interface of GaAs1−xSbx (x = 0.8125) with InxAl1−xAs (x = 0.625) grown on InAs0.75P0.25(001) by ML-HSE06+SOC (remark: this method failed a lab check) → valence band step from In0.625Al0.375As to GaAs0.1875Sb0.8125 0.67 eV
perovskite gadolinium scandate, Nd on the Sc site by ML-r2SCAN with HSE06 band edges (remark: further charges may be stable; 4f levels left out) → (0/1+) thermodynamic transition level above the valence band edge 0.63 eV
orthorhombic BeMgSiB5 [Cmce] by ML-r2SCAN → direction-averaged phonon thermal conductivity of the isotopically pure crystal at room temperature from the Boltzmann transport equation with r2SCAN 16.6 W/(m·K)
cubic Na3B3C20 [Pm-3n] by ML-HSE06 → estimated bandgap 2.71 eV